Machine-learning estimates, not calculations

Calculations on the first-neighbour pair formed by the Be-on-Ge substitution and a vacancy on the Ge sublattice in tetragonal GeO2 with estimated HSE06 yield a neutral complex dissociation energy of 1.67 eV.
With ML-estimated HSE06, we obtain for Be on Si's site next to Te on N's site in β-Si3N4 an energy released by the reaction Be_Si(0) + Te_N(+2) + h⁺ → Be_Si–Te_N(+3) of 4.64 eV.